# Predictions of a model fitted to DFT for known or invented materials (not first-principles results)

crystal	space group	case	method	remark	result
Ta3Co2Pd2Sb4 (tantalum cobalt palladium antimonide)	#115	-	ML-HSE06	-	estimated Eg 0.05 eV
Rh2GeC	#194	Ge/Rh site exchange, charge: 0	ML-r²SCAN	-	energy cost of swapping two nearby atoms 2.85 eV
Tb6CaSi2 (terbium calcium silicide)	#71	(110) facet	ML-r²SCAN	-	electron work function 3.14 eV
CsFeF4 (cesium iron fluoride)	#15	at 300 K	ML-r2SCAN+U	-	isotope-pure lattice thermal conductivity (LTC) 1.11 W m⁻¹ K⁻¹
ScHf3S6	I41/amd	(110) surface	ML-r²SCAN	-	surface energy per unit area 0.58 J m⁻²
Rb3CdBiI2Cl6	Ima2	(010) surface	ML-r2SCAN+rVV10	-	surface energy per unit area 0.22 J m⁻²
intermetallic Co5RhAl6	#65	-	ML-r²SCAN	-	heat of formation -0.64 eV/atom
Rb3Sr2PaTe6 (rubidium strontium protactinium telluride)	#12	neutral missing Te atom (v_Te), Te-rich	ML-r²SCAN	-	formation enthalpy 3.65 eV
amorphous Ca0.7Hf0.3O0.95N0.24/4H-SiC	-	-	ML-r2SCAN with hybrid band edges	a learned potential made the glass; this method failed a lab check	conduction band offset of Ca0.7Hf0.3O0.95N0.24 with respect to 4H-SiC -0.33 eV
ZnBeS2	I-42d	Zn vacancy, in the growth that favours it most	ML-r2SCAN with HSE06 band edges	further charges may be stable	E_form (EF at midgap) 0.71 eV
intermetallic NiRhSn2	#58	-	ML-r²SCAN	-	plasma frequency 5.56 eV
BaCo3Si3 (barium cobalt silicide)	#176	-	ML-r²SCAN	-	modulus of rigidity 44.2 GPa